* monoclinic HfZrB [C2/m]: ML-DFT (r2SCAN) vl 5.05 km/s